Estimates for ideal, clean interfaces

InGaP2(100) (P-4m2) [zincblende (110)] deposited on MoS2(0001) (P63/mmc) was studied in ML-predicted r²SCAN+rVV10, where its ideal work of separation (W_sep) equals 0.28 J/m^2.
Nb2GaC(0001) (P63/mmc) deposited on Fe3Al2Si4(001) (Cmcm) was studied in ML-predicted r²SCAN+rVV10, where its ideal work of separation (W_sep) equals 4.57 J/m^2.